At the ML-r2SCAN+rVV10 level, SnAsO3Cl (P21/c) shows an average phonon frequency ⟨ω⟩ of 309 cm^-1.

At the ML-DFT (r2SCAN) level, orthorhombic TbBeB$_5$Se$_{10}$ (Ibam, #72) shows an average phonon frequency ⟨ω⟩ of 298 cm^-1.

At the ML-DFT (r2SCAN) level, rhombohedral ZnAlAsS (R3m, #160) shows an average phonon frequency ⟨ω⟩ of 225 cm^-1.

According to ML-DFT (r2SCAN), rhombohedral barium cyanamide (R$\bar{3}$m, #166) has an average phonon frequency ⟨ω⟩ of 494 cm^-1.